Estimates for ideal, clean interfaces

rhombohedral Bi(0001)/cubic Ni(110) stack by estimated r2SCAN+rVV10 => interface separation energy 2.04 J m-2
tetragonal PaAs2(001)/orthorhombic Bi2TeO5(100) stack by estimated r2SCAN+rVV10 (remark: this method failed a lab check: work of separation) => interface separation energy 1 J m-2
La(001) coating on WSi2(101) by estimated r2SCAN+rVV10 (remark: this method has passed no lab check, and failed one on pairs that react) => work of interfacial separation per unit area 2.98 J m-2
Fm-3m Au(100) on P21212 As2SO6(001) by estimated r2SCAN+rVV10 (remark: this method failed a lab check: work of separation) => interface separation energy 0.38 J m-2
cubic NiAl(110)/hexagonal InN(11-20) stack by estimated r2SCAN+rVV10 (remark: this method failed a lab check: work of separation) => interface separation energy 2.07 J m-2
tetragonal Ta2Se(001)/tetragonal PdHg(101) stack by estimated r2SCAN+rVV10 => interface separation energy 0.8 J m-2
cubic SrF2(111)/orthorhombic CaSO4(100) stack by estimated r2SCAN+rVV10 => interface separation energy 0.47 J m-2
cubic HoTe(100)/cubic NaI(100) stack by estimated r2SCAN+rVV10 (remark: this method failed a lab check: work of separation) => interface separation energy 0.55 J m-2
orthorhombic Ag3Sn(001)/hexagonal Sr(0001) stack by estimated r2SCAN+rVV10 => interface separation energy 1.64 J m-2
I-4 Ti3Ge(110) on Fd-3m HfMo2(100) by estimated r2SCAN+rVV10 => interface separation energy 3.89 J m-2
cubic TaIr3(111)/hexagonal Ti(10-10) stack by estimated r2SCAN+rVV10 => interface separation energy 5.32 J m-2
cubic Li(111)/orthorhombic SnWO4(010) stack by estimated r2SCAN+rVV10 (remark: this method failed a lab check: work of separation) => interface separation energy 2.16 J m-2
cubic Pt(110)/tetragonal Nb5Se4(100) stack by estimated r2SCAN+rVV10 => interface separation energy 2.63 J m-2
P213 PtAl(111) on P63/mmc ScAl3C3(0001) by estimated r2SCAN+rVV10 (remark: this method failed a lab check: work of separation) => interface separation energy 3.27 J m-2
Pd(001) coating on TiAl-ended Ti3AlC(001) by estimated r2SCAN+rVV10 (remark: this method has passed no lab check, and failed one on pairs that react) => work of interfacial separation per unit area 4.51 J m-2
W(111) [Im-3m]/monoclinic Ba2TiO4(001) stack by estimated r2SCAN+rVV10 (remark: this method failed a lab check: work of separation) => interface separation energy 1.34 J m-2